# Estimates from a network trained on simulations for possibly hypothetical materials (not calculations)

* Sr3AsP [P21/c, monoclinic]: ML-r²SCAN mean electron mass 0.265 electron masses
* MgCd3S4 [P-43m], Zn on Mg's site: ML-HSE06 (remark: further charges may be stable) transition level above valence band (+1/0) 0.01 eV
* LaBiMgSiO6 [R3, rhombohedral]: ML-r²SCAN (remark: without LO-TO splitting) top optical phonon 792 cm⁻¹
* CsAsTe2 [C2/c], (100) surface: ML-r²SCAN ionization potential 4.27 eV